melt-quenched amorphous silicon-antimony-tellurium-sulfur (49 at.% Si, 6 at.% Sb, 16 at.% Te and 29 at.% S) was studied in ML-r2SCAN+D3 (remark: a learned potential made the glass), where its estimated E_g excluding tail states equals 1.63 eV.